Estimates for ideal, clean interfaces

interface between Pt(001) and Al-terminated Ti2AlN(0001) by estimated r2SCAN+rVV10 (remark: this method has passed no lab check, and failed one on pairs that react) => work of separation 5.45 J/m²
TiIr3(111) [Pm-3m]/PrHg(111) [Pm-3m] by estimated r2SCAN+rVV10 => work of separation 3.31 J/m²
Zn(0001) [P63/mmc]/V6Si5(110) [Ibam] by estimated r2SCAN+rVV10 => work of separation 2.5 J/m²
TiW(100) [Fd-3m] [bcc (100)]/ScNiSb(100) [F-43m] by estimated r2SCAN+rVV10 (remark: this method failed a lab check: work of separation) => work of separation 3 J/m²